Formula, Functional, Remark, Result
S-ended Ti2SC(0001) with an Os(0001) overlayer, ML-r2SCAN+rVV10, this method failed a lab check, ideal work of separation 2.41 J m-2
SrSn0.5Ge0.5O3/YSc0.5In0.5O3 on Na0.5Ag0.5SbO3(001), an ML model of a dielectric-dependent hybrid+SOC, this method failed a lab check, valence band offset of SrSn0.5Ge0.5O3 with respect to YSc0.5In0.5O3 -0.45 eV